Surrogate-model predictions

Formula, Theory, Remark, Result
Fm-3m CoSi2(111) deposited on I4/mmm WSi2(001), estimated r2SCAN+rVV10, -, separation work 3.15 J m⁻²
Sn(100)/MnP-type IrSi(011) stack, estimated r2SCAN+rVV10, "this method has passed no lab check, and failed one on pairs that react", ideal work of separation (W_sep) 1.83 J m⁻²
AgMg(110)/cubic perovskite-type KTaO3(110) stack, estimated r2SCAN+rVV10, this method failed a lab check: a work of adhesion's change between two substrates, ideal work of separation (W_sep) 1.1 J m⁻²
Pm-3m BaMoO3(100) deposited on Fm-3m AgCl(100), estimated r2SCAN+rVV10, this method failed a lab check: work of separation, separation work 1.25 J m⁻²
Na(110)/tugarinovite-type MoO2(−101) stack, estimated r2SCAN+rVV10, "this method has passed no lab check, and failed one on pairs that react", ideal work of separation (W_sep) 1.38 J m⁻²
P-62m TaN(11-20) deposited on Pna21 BeSiN2(100), estimated r2SCAN+rVV10, this method failed a lab check: work of separation, separation work 2.55 J m⁻²
Im-3m K(110) deposited on P6/mmm TaB2(10-11), estimated r2SCAN+rVV10, -, separation work 0.97 J m⁻²
Fm-3m Pt(100) deposited on P-43n Ag3PO4(100), estimated r2SCAN+rVV10, this method failed a lab check: work of separation, separation work 1.87 J m⁻²
C2/m In2Si2O7(010) deposited on Pnma CuSbS2(001), estimated r2SCAN+rVV10, -, separation work 0.89 J m⁻²
F-43m ZnS(100) deposited on I41/a CaWO4(001), estimated r2SCAN+rVV10, -, separation work 0.84 J m⁻²
Fm-3m Co2FeAl(100) on I4/mmm MoSi2(001), estimated r2SCAN+rVV10, -, separation work 4.52 J m⁻²
P-3m1 Ag2F(01-11) deposited on Fm-3m Pd(110), estimated r2SCAN+rVV10, -, separation work 2.15 J m⁻²
Pbam Bi2Al4O9(100) deposited on I4mm BaSrTi2O6(100) [perovskite (110)], estimated r2SCAN+rVV10, -, separation work 0.96 J m⁻²
CuAu(101)/B-ended rhenium diboride-type ReB2(0001) stack, estimated r2SCAN+rVV10, "this method has passed no lab check, and failed one on pairs that react", ideal work of separation (W_sep) 2.05 J m⁻²
I4/mmm TiGa3(001) deposited on I4/mcm Zr2Ni(110), estimated r2SCAN+rVV10, -, separation work 3.43 J m⁻²
I4/mmm In(101) on Pnma Ca2Si(100), estimated r2SCAN+rVV10, this method failed a lab check: work of separation, separation work 1.3 J m⁻²